In7GaO12 in C2/c, Mg on Ga's site by ML-HSE06 hybrid DFT (remark: further charges may be stable) => transition level above valence band (+1/0) 0.32 eV
LiSmSe2 in #33 by ML-r2SCAN meta-GGA => mean lattice thermal conductivity with one isotope of each element at 300 K by the Boltzmann equation in r2SCAN 2.22 W/(m K)
Cr4NiTe4O21 in #164 by ML-r2SCAN+U => predicted band gap 1.25 eV
Sr3Zr3Cr2N10 in P6/mmm by ML-r2SCAN meta-GGA (remark: without LO-TO splitting) => highest zone-center phonon 961 cm-1
Cu6SiGe2O12 in Fddd by ML-r2SCAN+U and HSE06 => static dielectric constant 7.6
a-Hf-Sb-As-Ca (33 at.% Sb, 14 at.% As and 10 at.% Ca, balance Hf) by ML-r2SCAN with HSE06's shift (remark: a learned potential made the glass; this method failed a lab check) => predicted Tauc gap 1.99 eV
FrVI3 in #194 by ML-r2SCAN+U+rVV10 => hole mass 4.8 m_e
orthorhombic GeAsSe(001)/tetragonal tellurium dioxide (110) interface by ML-r2SCAN+rVV10 with HSE06 band edges => valence offset (film less substrate) 0.16 eV
monolayer PtTe2 on Au(100) by ML-r2SCAN+rVV10 => unrelaxed work of separation 1.06 J/m²
titanium dioxide (112) [I4_1/amd] with a tetragonal Ti5Si4(001) overlayer by ML-r2SCAN+rVV10 with HSE06 band edges (remark: this method failed a lab check) => electron barrier 0.21 eV
Mg2ScNb3N6 in #12 by ML-r2SCAN meta-GGA => shear modulus 169 GPa
Th3In2C in #65, (0 4 1) face by ML-r2SCAN meta-GGA => work function 3.21 eV
RhPb2 contact on 4H-SiC(000-1) by ML-r2SCAN with HSE06 band edges (remark: this method failed a lab check) => electron barrier 1.38 eV
YFFe4Hf2 in #123 by ML-r2SCAN meta-GGA => formation energy -0.48 eV/atom
Cu2HgSiTe2S2 in #5, S-site Bi (Bi_S), under the most favorable growth conditions for the defect by ML-r2SCAN with HSE06 band edges (remark: further charges may be stable) => formation energy with Fermi level in mid gap 1.51 eV
Mg2BiSbO6 in #146 by ML-HSEsol => predicted band gap 3.96 eV